Estimated by a model fitted to DFT

Bi(0001)/SnO2-terminated BaSnO3(001) (cubic perovskite structure) stack
functional: ML-r²SCAN+rVV10
remark: this method failed a lab check: a work of adhesion's change between two substrates
work of interfacial separation per unit area: 0.7 J m⁻²

P4/mmm Sr2Nb5O9(001) on Imm2 SrSi6N8(100)
functional: ML-r²SCAN+rVV10
remark: this method failed a lab check: work of separation
interface separation energy: 1.7 J m⁻²

cubic NbC(100)/hexagonal Mo2GaC(0001)
functional: ML-r²SCAN+rVV10
interface separation energy: 4 J m⁻²

tetragonal CrO2(110)/rhombohedral KTbS2(10-14)
functional: ML-r²SCAN+rVV10
remark: this method failed a lab check: work of separation
interface separation energy: 0.9 J m⁻²

orthorhombic GeSe(100)/orthorhombic BeSiN2(010)
functional: ML-r²SCAN+rVV10
interface separation energy: 0.7 J m⁻²

B2 HoRh(110)/fcc Pt(110)
functional: ML-r²SCAN+rVV10
interface separation energy: 4.5 J m⁻²

cubic HoTe(100)/cubic GeTe(100)
functional: ML-r²SCAN+rVV10
remark: this method failed a lab check: work of separation
interface separation energy: 1.1 J m⁻²

orthorhombic BaAg2(011)/hexagonal Ti(0001)
functional: ML-r²SCAN+rVV10
interface separation energy: 2 J m⁻²

tetragonal Nb3Si2(100)/cubic Ir(110)
functional: ML-r²SCAN+rVV10
interface separation energy: 5.8 J m⁻²

trirutile Bi2MgO6(101)/TiO2(101) (P4_2/mnm)
functional: ML-r²SCAN+rVV10
interface separation energy: 1.5 J m⁻²

tetragonal SrGa4(101)/tetragonal CuAu(101)
functional: ML-r²SCAN+rVV10
interface separation energy: 2.1 J m⁻²

Cmcm TaB(001) on Pm-3n V3Si(100)
functional: ML-r²SCAN+rVV10
interface separation energy: 4.4 J m⁻²

AlB2-type YSi2(11-20)/monoclinic ZrS3(001)
functional: ML-r²SCAN+rVV10
remark: this method failed a lab check: work of separation
interface separation energy: 0.7 J m⁻²

orthorhombic ZrPtGe(100)/orthorhombic CoAsS(100)
functional: ML-r²SCAN+rVV10
remark: this method failed a lab check: work of separation
interface separation energy: 3.1 J m⁻²

hexagonal Ti5Si3(10-10)/tetragonal V8N(100)
functional: ML-r²SCAN+rVV10
interface separation energy: 5.4 J m⁻²

cubic V3Si(110)/D03 Fe3Al(110)
functional: ML-r²SCAN+rVV10
interface separation energy: 4.3 J m⁻²

orthorhombic MgGeN2(100)/rhombohedral CsICl2(11-20)
functional: ML-r²SCAN+rVV10
interface separation energy: 0.7 J m⁻²

Pca21 ZrO2(110) on P-4m2 InGaAs2(100) [zincblende (110)]
functional: ML-r²SCAN+rVV10
interface separation energy: 0.8 J m⁻²

orthorhombic SrRuO3(010)/orthorhombic Na2S5(001)
functional: ML-r²SCAN+rVV10
remark: this method failed a lab check: work of separation
interface separation energy: 1 J m⁻²

I4/mmm TiH2(101) on P6/mmm YGa2(0001)
functional: ML-r²SCAN+rVV10
interface separation energy: 2 J m⁻²

trigonal ZrTe2(0001)/cubic LuRh2(110)
functional: ML-r²SCAN+rVV10
interface separation energy: 1.7 J m⁻²

half-Heusler NbFeSb(110)/tetragonal LuPO4(100)
functional: ML-r²SCAN+rVV10
interface separation energy: 1.2 J m⁻²

fcc Al(100)/L12 ThRh3(111)
functional: ML-r²SCAN+rVV10
interface separation energy: 3.8 J m⁻²

R3m InSe(0001) on Pnma LaCrO3(110)
functional: ML-r²SCAN+rVV10
interface separation energy: 0.4 J m⁻²

cubic BeSe(110)/rhombohedral LaAlO3(10-14)
functional: ML-r²SCAN+rVV10
interface separation energy: 2 J m⁻²

cubic AcH2(111)/cubic GaAs(111)B
functional: ML-r²SCAN+rVV10
remark: this method failed a lab check: work of separation
interface separation energy: 1.8 J m⁻²

hexagonal PdTe(10-10)/tetragonal Nb5Ge3(110)
functional: ML-r²SCAN+rVV10
interface separation energy: 2.8 J m⁻²

In(101)/Ni2Si(100) (Co2Si structure) stack
functional: ML-r²SCAN+rVV10
remark: this method has passed no lab check, and failed one on pairs that react
work of interfacial separation per unit area: 2.1 J m⁻²

tetragonal FePd(001)/corundum-type Mg4Nb2O9(0001)
functional: ML-r²SCAN+rVV10
remark: this method failed a lab check: work of separation
interface separation energy: 1.5 J m⁻²

hexagonal SrPd5(10-10)/tetragonal Bi2O2Se(112)
functional: ML-r²SCAN+rVV10
remark: this method failed a lab check: work of separation
interface separation energy: 1.7 J m⁻²

tetragonal FeNi(001)/tetragonal SrMoO4(001)
functional: ML-r²SCAN+rVV10
remark: this method failed a lab check: work of separation
interface separation energy: 1.6 J m⁻²

monoclinic Pt3Si(110)/tetragonal BaTiO3(100)
functional: ML-r²SCAN+rVV10
remark: this method failed a lab check: work of separation
interface separation energy: 1.6 J m⁻²